Zr (space group P6<sub>3</sub>/mmc), Hf in dilute solid solution by ML-r²SCAN => E<sub>sol</sub> relative to the pure solute element 0.1 eV
MgPdF<sub>6</sub>(0001)/ZnV<sub>2</sub>O<sub>6</sub>(001) heterojunction, fit 2 by ML-r²SCAN+rVV10 with HSE06 band edges => valence band step from ZnV<sub>2</sub>O<sub>6</sub> to MgPdF<sub>6</sub> -2.2 eV
YGa/InGaP<sub>2</sub>(001) by ML-r²SCAN with HSE06 band edges (remark: this method failed a lab check) => Φ<sub>Bn</sub> 0.6 eV
W<sub>4</sub>Ga<sub>2</sub>C<sub>3</sub> (space group P6<sub>3</sub>/mmc), (0001) face by an ML model of the study of adsorption in HSE06 (starting from r²SCAN+rVV10's structures) => energy of sulfur adsorption with the Heyd–Scuseria–Ernzerhof (HSE06) functional -1.9 eV
amorphous La90Ti10 oxynitride with 8% N by ML-r²SCAN (remark: a learned potential made the glass) => zero-frequency dielectric constant 27
V<sub>2</sub>Co<sub>3</sub>Al (space group P4mm) by ML-r²SCAN => estimated electronic band gap 0.0 eV
Cr(100)/AlGaN<sub>2</sub>(010) [wurtzite (10-10)] stack by ML-r²SCAN+rVV10 with HSE06 band edges (remark: this method failed a lab check) => Φ<sub>Bn</sub> 1.8 eV
HfTiMnBi (space group P4mm) by ML-r²SCAN => rigidity modulus 32 GPa